rhombohedral LiCoO2(10-14) with a trigonal Ti2O(10-10) overlayer | ML-r2SCAN+rVV10 with HSE06 band edges (remark: this method failed a lab check) | Schottky barrier height for electrons 1.39 eV